These calculated values have been blurred a little, so none is exact.

Within approximate r2SCAN meta-GGA, the binding energy (positive if they attract) (N_O(-1) + P_Si(-3) → N_O–P_Si(-4)) for N on O's site next to P on Si's site in HfSiO4 (I41/amd) (remark: N_O–P_Si(-4) has rearranged away from the named sites; some electrons of N_O–P_Si(-4) may be the host's own; some electrons of P_Si(-3) may be the host's own) comes to -1.01 eV.
The approximate HSE06 hybrid DFT result for the binding energy (positive if they attract) (Al_Si(0) + Si_Hf(+2) → Al_Si–Si_Hf(+2)) of a complex of an Al-on-Si substitution and a Si antisite on the Hf site in zircon-type hafnium silicate (remark: Al_Si–Si_Hf can rearrange into a lower defect; the host may rearrange around Al_Si–Si_Hf(+2); the host may rearrange around Si_Hf(+2)) is 0.7 eV.
In approximate r2SCAN meta-GGA, the binding energy (positive if they attract) (O_N(+1) + H_i(+1) → O_N–H_i(+2)) associated with a complex of an O antisite on the N site and H at an interstitial site in disilicon dinitride oxide (Si2N2O) (Cmc21) (remark: O_N–H_i(+2) is lower with its parts further apart) is -1.21 eV.
With exchange and correlation described by approximate HSE06 hybrid DFT, the binding energy (positive if they attract) (v_O(-2) + v_O(0) → v_O–v_O(-2)) for an oxygen divacancy in wurtzite beryllium oxide is 1.2 eV.
With exchange and correlation described by approximate HSE06 hybrid DFT, the binding energy (positive if they attract) (C_Ga(+1) + Mn_Ga(+1) → C_Ga–Mn_Ga(+2)) for a complex of a C-on-Ga substitution and a Mn-on-Ga substitution in wurtzite gallium nitride (P63mc) is about 0.16 eV.
If you need the binding energy (positive if they attract) (Fermi level at mid-gap) for a complex of a F-on-O substitution and an Y-on-Hf substitution in ferroelectric orthorhombic hafnium oxide, approximate HSE06 hybrid DFT gives about 0.66 eV.
The approximate PBE0 functional places the binding energy (positive if they attract) (Sr_Hf(0) + Zr_Hf(0) → Sr_Hf–Zr_Hf(0)) for Sr on Hf's site next to Zr on Hf's site in HfO2 (Pca21) at about -0.1 eV.
Using approximate HSE06 hybrid DFT, we find that the binding energy (positive if they attract) (Fermi level at mid-gap) for a complex of an Al-on-B substitution and a N antisite on the B site in h-boron nitride (P63/mmc) is 0.34 eV.
Property: binding energy (positive if they attract) (Al_Zr(-1) + Ta_Hf(-1) → Al_Zr–Ta_Hf(-2)); system: a complex of an Al-on-Zr substitution and a Ta-on-Hf substitution in HZO (HfZrO4) (Pc, an ordered alloy); approximate PBE0 value: -0.23 eV.
Our approximate HSE06 hybrid DFT estimate of the binding energy (positive if they attract) (Fermi level at the conduction band's bottom) for a complex of a Ge-on-Si substitution and a Si antisite on the C site in 4H-silicon carbide (remark: Ge_Si–Si_C(0) can rearrange into a lower defect) is -0.02 eV.
Checked the approximate PBE0 binding energy (positive if they attract) (Zr_Ga(+1) + O_i(0) → Zr_Ga–O_i(+1)) for a complex of a Zr-on-Ga substitution and interstitial O in monoclinic gallium oxide and got 0.5 eV.
